# Output of a DFT surrogate for real and hypothetical materials (not calculations)

When Sr28Sb8H3AuO8 in I4/mmm is calculated with ML-r²SCAN+rVV10, the atomization energy per atom with SOC is 3.95 eV atom⁻¹.
We ran ML-DFT (r2SCAN) on LiIO4 in I4_1/a and found that its atomization energy per atom with SOC is 3.01 eV atom⁻¹.
When Sc7FeP5Au in I4/mmm is calculated with ML-DFT (r2SCAN), the atomization energy per atom with SOC is 5.16 eV atom⁻¹.
When Ta2NiAl3 in P6_3/mmc is calculated with ML-DFT (r2SCAN), the atomization energy per atom with SOC is 5.56 eV atom⁻¹.
When Ca2MgCu2 in C2/c is calculated with ML-r²SCAN+rVV10, the atomization energy per atom with SOC is 2.98 eV atom⁻¹.
When CdGaAlTe2Se2 in C2 is calculated with ML-r²SCAN+rVV10, the atomization energy per atom with SOC is 3.17 eV atom⁻¹.
We ran ML-DFT (r2SCAN) on Y4VNiIr3W7 in P-4m2 and found that its atomization energy per atom with SOC is 6.42 eV atom⁻¹.
When La3TaRh2Ge2Sn in Amm2 is calculated with ML-DFT (r2SCAN), the atomization energy per atom with SOC is 5.24 eV atom⁻¹.
When La3IrIn2 in Cmmm is calculated with ML-DFT (r2SCAN), the atomization energy per atom with SOC is 4.40 eV atom⁻¹.
When Ca2HfAs4Ga3 in P4/n is calculated with ML-DFT (r2SCAN), the atomization energy per atom with SOC is 3.78 eV atom⁻¹.
When YPdAl in Pnma is calculated with ML-DFT (r2SCAN), the atomization energy per atom with SOC is 4.86 eV atom⁻¹.
We ran ML-DFT (r2SCAN) on Sr5Ca3Y10Al6Ge3 in P3m1 and found that its atomization energy per atom with SOC is 3.71 eV atom⁻¹.
When Ca2InBi6 in C2/m is calculated with ML-r²SCAN+rVV10, the atomization energy per atom with SOC is 2.48 eV atom⁻¹.
We ran ML-DFT (r2SCAN) on Hf2PdNi3 in P4mm and found that its atomization energy per atom with SOC is 5.50 eV atom⁻¹.
When NbMo4Si3 in I4/mcm is calculated with ML-DFT (r2SCAN), the atomization energy per atom with SOC is 5.83 eV atom⁻¹.
We ran ML-DFT (r2SCAN) on SrPt2AgSi in P4/nmm and found that its atomization energy per atom with SOC is 4.71 eV atom⁻¹.